Throughout this document, values are a machine-learned model's estimates of what the named functional would produce, not calculations or measurements. Some random noise has been added.

System: the NiAl(110)/ZrC(001) (rock salt structure) junction incorporating Zr at a dose of 7.5e14 cm^-2 (remark: not checked against measurements); functional: estimated r2SCAN; relaxed work of separation (impurity left on the energetically preferred surface): 2.5 J/m².
According to estimated r2SCAN, the work of separation after relaxation for the Ni(001)/β-gallia-type Ga2O3(010) stack with H at 5.8 atoms per nm² between the layers (remark: not checked against measurements) equals about 1.76 J/m².
Applied to the NiAl(110)/NiSi(111) (MnP structure) interface with F at 7.0 atoms per nm² (remark: this method has passed no lab check, and failed one on pairs that react), estimated r2SCAN+rVV10 gives the separation energy per unit area (after relaxation, impurity kept on the side that minimizes the energy) as 1.25 J/m2.
Q: What is the estimated r2SCAN+rVV10 work of separation after relaxation for Ce(111) deposited over C at a dose of 5.8e14 cm^-2 on delafossite-type PtCoO2(11-20) (remark: this method has passed no lab check, and failed one on pairs that react)? A: 4.7 J/m2.
Entry for the Cr(110)/NbO(110) (niobium monoxide structure) stack with N at an areal density of 13.3 nm^-2 between the layers (remark: this method has passed no lab check, and failed one on pairs that react): estimated r2SCAN+rVV10 work of separation = about 3.2 J/m2.
Note that the estimated r2SCAN+rVV10 relaxed separation energy per unit area for the Ru(0001)/BaO-ended cubic perovskite-type BaZrO3(001) stack with 6.6 F atoms per square nanometre between the layers (remark: this method failed a lab check: a work of adhesion's change between two substrates) is 1.4 J/m².
The estimated r2SCAN+rVV10 value of the relaxed work of separation for NiSi(111) (MnP structure) coated with Pb(001), with H at 4.4 atoms per nm² at the boundary (remark: this method has passed no lab check, and failed one on pairs that react) is 1.2 J/m².
If estimated r2SCAN+rVV10 is used for an overlayer of Fe(110) on rock salt-type CaO(001) with an amount of F equivalent to 0.35 ML at the buried interface (remark: this method failed a lab check: a work of adhesion's change between two substrates), the resulting work of separation (relaxed, with the impurity staying on whichever surface gives the lower energy) is 0.78 J/m2.
Note that the estimated r2SCAN+rVV10 interfacial work of separation (both surfaces relaxed, impurity retained by the one that binds it more strongly) for the Cr(110)/Si2N2O(010) (sinoite structure) boundary decorated with an amount of H equivalent to 0.50 ML (remark: this method failed its lab check) is 2.47 J/m2.
The estimated r2SCAN separation energy per unit area (after relaxation, impurity kept on the side that minimizes the energy) for zircon-type ZrSiO4(101) covered first with Ti at 0.94 monolayer coverage and then with Rh(001) (remark: not checked against measurements) is 1.8 J/m2.
Going by estimated r2SCAN+rVV10, the work of adhesion (energy per area to part the interface into relaxed surfaces, leaving the impurity where the energy is lower) for the TiN(001)/Ti-ended Ti3AlC2(0001) (312 MAX structure) junction incorporating 0.09 ML of B (remark: this method has passed no lab check, and failed one on pairs that react) should be 3.00 J/m2.
Here the relaxed work of adhesion for HfO2(-111) (baddeleyite structure) covered first with Mn impurities at 5.7e14 cm⁻² and then with Au(001) (remark: this method failed a lab check: a work of adhesion's change between two substrates) is given by estimated r2SCAN+rVV10 as 1.62 J/m².
The relaxed work of separation (impurity left on the energetically preferred surface) for a film of Ag(111) on LaOBr(001) (matlockite structure) with 9.3 B atoms per square nanometre at the interface (remark: this method failed a lab check: a work of adhesion's change between two substrates), according to estimated r2SCAN+rVV10, is 0.4 J/m2.
Within estimated r2SCAN, the relaxed interfacial work of separation for CuAu(101) on TiSi(210) (FeB structure) with 2/3 ML of H between them (remark: not checked against measurements) comes to about 1.34 J/m².
Q: What is the estimated r2SCAN relaxed film-substrate work of separation for the CuPd(110)/YF3(001) (β-YF3 structure) interface with 9.2e14 H atoms per square centimetre (remark: not checked against measurements)? A: 0.2 J/m2.
The estimated r2SCAN functional places the work of separation (relaxed, with the impurity staying on whichever surface gives the lower energy) for a film of Ba(110) on calcium hexaboride-type LaB6(111) with F at an areal density of 3.4 nm^-2 at the interface (remark: not checked against measurements) at about 0.9 J/m².
